Formula & Symmetry & Case & Method & Remark & Result \\
\hline
BaSrIn$_{2}$Se$_{5}$ & Cmcm & - & ML-HSE06+D3 & - & estimated band gap 1.57 eV \\
TiS$_{3}$(001) (P2$_{1}$/m) on a ZrO$_{2}$(110) (Pca2$_{1}$) substrate, lattice match 2 & - & - & ML-r2SCAN+rVV10 & this method failed a lab check & work of separation 0.53 J/m² \\
YCuMo$_{2}$O$_{8}$ & P1 & - & ML-DFT (r2SCAN) & - & static permittivity 17.4 \\
Nb3Rh on CdS(000-1) & - & - & ML-r2SCAN with HSE06 band edges & this method failed a lab check & electron barrier 0.37 eV \\
In0.5Al0.5As/ZnS0.6875Te0.3125 on GaAs(001) & - & - & ML-HSE06+SOC & this method failed a lab check & hole barrier from the first layer into the second 0.47 eV \\
Ag$_{2}$GeS$_{3}$(100) (Cmc2$_{1}$) on a TiSi(110) (Pnma) substrate & - & - & ML-r2SCAN+rVV10 & this method failed a lab check & work of separation 1.41 J/m² \\
Ca5EuYAl(BO3)6 & P1 & - & ML-hybrid DFT (HSE06) & - & estimated band gap 2.66 eV \\
Mg$_{4}$Mn$_{9}$O$_{13}$ & R3m & at T = 300 K & ML-r2SCAN+U & - & isotopically pure lattice thermal conductivity 9.7 W/(m K) \\
MnAlSi & I4mm & H$_\text{i}$ & ML-r2SCAN with HSE06 band edges & further charges may be stable & transition level above valence band (+1/0) 1.47 eV \\
C$_{29}$H$_{35}$NO$_{6}$ & P1 & (001) slab & ML-r2SCAN+rVV10 & - & surface energy 0.10 J/m2 \\
TaSbO$_{5}$ & C2/c & Nd$_\text{Ta}$ & ML-r2SCAN with HSE06 band edges & further charges may be stable; 4f levels left out & transition level above valence band (+1/0) 0.95 eV \\
CaTi$_{2}$Ru$_{3}$ & P$\bar{3}$m1 & - & ML-DFT (r2SCAN) & - & bulk modulus 153 GPa \\
C$_{5}$H$_{6}$N$_{6}$ & P2/c & - & ML-r2SCAN+rVV10 & - & hole mass 7.1 m_e \\
Si(TeO$_{3}$)$_{2}$ & Pa$\bar{3}$ & - & ML-r2SCAN+rVV10 & - & shear modulus 43.4 GPa \\
WSi$_{2}$(001) (I4/mmm) on a WB(001) (I4$_{1}$/amd) substrate & - & - & ML-r2SCAN+rVV10 & this method failed a lab check & work of separation 4.11 J/m² \\
ScNiIn2 & Cmcm & - & ML-DFT (r2SCAN) & - & bulk modulus 98 GPa \\
ScNbO$_{4}$(11$\bar{1}$) (P2/c) on a Sr$_{2}$Nb$_{5}$O$_{9}$(001) (P4/mmm) substrate & - & - & ML-r2SCAN+rVV10 & this method failed a lab check & work of separation 1.62 J/m² \\
TaAl$_{4}$Ga$_{2}$Ir$_{6}$C$_{3}$ & I4/mmm & - & ML-DFT (r2SCAN) & - & phonon-limited resistivity at 300 K 25.6 μΩ cm \\
a-SiO$_{2}$/a-HfO$_{2}$ heterostructure with a ternary oxide interlayer of 75 cation% V and 25 cation% Ra & - & - & ML-DFT (r2SCAN) & a learned potential made the glass; this method failed a lab check; the HfO2 is largely crystalline & threshold shift -0.601 V \\
InP0.875Sb0.125/InP0.8125Sb0.1875 on InP0.875Sb0.125(001) & - & - & ML-HSE06+SOC & this method failed a lab check & hole barrier from the first layer into the second -0.11 eV \\
Co(0001) in contact with MoSi$_{2}$(110) & - & - & ML-r2SCAN+rVV10 & this method failed a lab check & work of separation 4.26 J/m² \\
K$_{2}$B$_{6}$H$_{6}$ (potassium hexahydro-closo-hexaborate) & Fm$\bar{3}$m & - & ML-DFT (r2SCAN) & - & bulk modulus 14.8 GPa \\
PbZr$_{0.25}$Sn$_{0.75}$O$_{3}$/PbHf$_{0.25}$Ge$_{0.75}$O$_{3}$ heterojunction grown on YInO$_{3}$(001) & - & - & an ML model of a dielectric-dependent hybrid+SOC & this method failed a lab check & electron barrier from the first layer into the second -0.29 eV \\
AlN(0001)/CrSi interface & - & - & ML-r2SCAN with HSE06 band edges & this method failed a lab check & electron barrier 2.52 eV \\
SrPbGa$_{2}$Ge$_{8}$N$_{14}$ & P1 & - & ML-DFT (r2SCAN) & - & electronic permittivity by r2SCAN 5.56 \\
CaBF$_{5}$ & P2$_{1}$ & - & ML-DFT (r2SCAN) & - & electronic permittivity 1.87 \\
InGaAs (43.75% In)/Al$_{0.3125}$Ga$_{0.6875}$As$_{0.8125}$P$_{0.1875}$ heterojunction grown on GaAs(110) & - & - & ML-HSE06+SOC & this method failed a lab check & electron barrier from the first layer into the second 0.58 eV \\
Co(NO$_{3}$)$_{2}$·2H$_{2}$O & P2$_{1}$/c & - & ML-r2SCAN+U & - & estimated band gap 3.20 eV \\
Ti2N on Si(110), with segregated Sr & - & - & ML-DFT (r2SCAN) & - & interface energy 0.80 J/m² \\
NdVO2(SeO3)2 & Aem2 & (110) surface, from the bulk band edges & ML-DFT (r2SCAN) & 4f levels left out & ionization energy 7.26 eV \\
Tl$_{2}$S$_{3}$ (thallium(III) sulfide) & C2/c & - & ML-hybrid DFT (HSE06) & - & electronic permittivity 8.6 \\
InP(110)/Mg$_{2}$Cu interface & - & - & ML-r2SCAN with HSE06 band edges & this method failed a lab check & electron barrier 0.18 eV \\